Estimates, from a fitted model

# ML-estimated CTE [10⁻⁶ K⁻¹]; ML-estimated Debye temperature θ_D [K]; ML-estimated Young's modulus [gigapascals]
SiZn2: 13.6, 410, 125
Al1.977Fe0.028Si0.8955Ti0.0995O5: 6.2, 830, 263
cubic Hf0.5Zr0.5TiF6.5 (Pm-3m, No. 221): 0.6, 360, 92
KRu2Te2: 23.6, 180, 48.3
Er2P2Rh2O11: 6.7, 440, 166
V2Ga18Sn3: 16.6, 250, 89
rhombohedral BO3Sc0.94Yb0.06 (R-3c, No. 167): 4.1, 680, 206
LaAlS3: 13.0, 340, 92
Mn4N0.47B0.53: 14.7, 490, 236
Ag2B6Li12O19Y2: 14.4, 500, 94
Ba0.9Ca0.1CO3: 22.4, 330, 60
Sr2Ti17: 10.8, 340, 98
Sc0.9LaYb0.1O3: 8.7, 500, 217
H12K6Lu2O6Te3: 24.0, 210, 27.7
AgNdSn: 14.4, 260, 97
EuI3: 25.1, 120, 22.1
V5SiGe2: 10.5, 540, 261
CrPt5: 9.6, 270, 242
CsZr2Ta6BiO21: 4.8, 390, 181
yttrium sesquitelluride (Y2Te3): 12.0, 210, 55
Hf0.28Ta0.72C0.94: 7.1, 580, 499
Cr1.9208Sn0.0392Se3: 10.7, 280, 87
Ag4H2Mn2O5: 15.6, 240, 56
Br5GaKNa: 33.6, 140, 15.4